Machine-learning estimates, not calculations

bixbyite In2O3, nearest-neighbour pair of Cu at an interstitial site and a single F interstitial by ML-HSE06 (remark: shallow levels aren't counted) -> transition level above valence band (+2/+1) 0.59 eV
litharge-type SnO, interstitial Cl atom directly beside the W_Sn substitutional defect by ML-HSE06 -> charge-conserving binding energy for W_Sn(+2) + Cl_i(-1) → W_Sn–Cl_i(+1) 0.86 eV
hexagonal La2O3 [P-3m1], C atom occupying a La site paired with Cl substituting for O by ML-estimated HSE06 (remark: shallow levels aren't counted) -> ε(+4/+2) referenced to the valence band edge 0.56 eV
cubic BAs [F-43m], W on B's site next to interstitial Cl by estimated HSE06 -> binding energy at E_F = the valence band's top -0.09 eV
zinc-blende GaSb, Ti_Ga–V_Ga pair carrying total charge -1 by ML-estimated r2SCAN -> migration enthalpy 1.71 eV
rutile TiO2, Ca substituting for Ti paired with a Nb_Ti substitution by estimated HSE06 -> energy released by the reaction Ca_Ti(-2) + Nb_Ti(0) → Ca_Ti–Nb_Ti(-2) 0.03 eV
baddeleyite-type HfO2, Sn_Hf-Co_i pair by ML-predicted HSE06 -> energy gain upon Sn_Hf(0) + Co_i(+3) → Sn_Hf–Co_i(+3) 0.2 eV
alpha-Al2O3 [R-3c], As at an Al site next to Te at an O site by ML-HSE06 -> binding energy (positive if they attract) (As_Al(+2) + Te_O(+2) → As_Al–Te_O(+4)) -0.59 eV
InGaZnO4 [P2/m], Ag on Zn's site next to a vacancy of In, an ordered alloy by surrogate HSE06 -> binding energy of the -3 complex -0.19 eV
wurtzite GaN, Cr_i-O_i pair by ML-predicted HSE06 (remark: shallow levels aren't counted) -> ε(0/-1) above the valence band maximum 2.74 eV
4H-SiC [P63mc], complex of a single N atom replacing Si and Mg substituting for Si at nearest-neighbour separation by ML-HSE06 -> binding energy (positive if they attract) (Mg_Si(-2) + N_Si(+1) → Mg_Si–N_Si(-1)) 1.65 eV
quartz-type GeO2, 1NN complex of Sn occupying one Ge site with the Lu_Ge substitutional defect by ML-HSE06 -> fixed-charge binding energy for Lu_Ge(+1) + Sn_Ge(0) → Lu_Ge–Sn_Ge(+1) 0.37 eV
rock-salt MgO, Te on O's site next to interstitial Ni by estimated HSE06 -> fixed-charge binding energy for Te_O(0) + Ni_i(+2) → Te_O–Ni_i(+2) 0.66 eV
WSe2, interstitially diffusing Sn carrying total charge 0, bulk 2H by ML-HSE06 -> migration barrier 1.28 eV
β-Si3N4, Na on Si's site next to P on Si's site by ML-predicted HSE06 -> neutral-state association energy 5.08 eV
TaN [P-6m2], vacancy-assisted Mg on N sites (with V_N), WC-type by ML-estimated r2SCAN -> activation energy for migration 4.69 eV
CoSi2 [Fm-3m], Al hopping via vacancies, fluorite-type, on Si's site, paired with a vacancy of Si by ML-r2SCAN -> long-range migration barrier 2.21 eV
zinc-blende GaP, single O interstitial and O at an interstitial site on neighbouring sites by ML-estimated HSE06 -> binding energy (positive if they attract) (O_i(0) + O_i(0) → O_i–O_i(0)) 0.47 eV
beta-Ga2O3 [C2/m], I on O's site next to Si on Ga's site by surrogate HSE06 -> binding energy (Fermi level at mid-gap) -0.8 eV
tetragonal ZrO2, +1 state of Ag in interstitial configuration by ML-HSE06 -> migration enthalpy 1.61 eV
Si2N2O [Cmc21], C in place of one O atom paired with a K atom at an interstitial site by surrogate HSE06 (remark: shallow levels aren't counted) -> transition level above valence band (+1/0) 1.91 eV
HfZrO4 [Pc], In on Hf's site next to La on Zr's site, an ordered alloy by ML-predicted HSE06 (remark: shallow levels aren't counted) -> +2/+1 level relative to the VBM 0.41 eV
α-quartz SiO2 [P3221], complex of the Ca-on-Si substitution and the Na interstitial at nearest-neighbour separation by ML-estimated HSE06 (remark: shallow levels aren't counted) -> 0/-1 transition level relative to the CBM (downward) 5.56 eV
2H-MoS2 [P63/mmc], Cl_S-Zn_Mo pair by estimated HSE06 (remark: shallow levels aren't counted) -> -1/-2 transition level relative to the CBM (downward) 0.51 eV